# Estimates from a network trained on simulations (not calculations)

Formula, Space group, System, Method, Remark, Formation energy with the Fermi level at midgap [eV]
InGaO3, R-3, "N on O's site, in the growth that favours it most", ML-r²SCAN with HSE06 band edges, further charges may be stable, 2.82
tristrontium phosphate (Sr3(PO4)2), #6, "O vacancy, in the growth that favours it most", ML-r²SCAN with HSE06 band edges, further charges may be stable, 0.96
La6Al2GeS14, #143, "Al-on-S antisite, in the growth that favours it most", ML-r²SCAN+rVV10 with HSE06 band edges, further charges may be stable, 3.52
BiB15Se16, #8, "Gd replacing Bi, in the growth that favours it most", ML-r²SCAN+rVV10 with HSE06 band edges, further charges may be stable, 0.76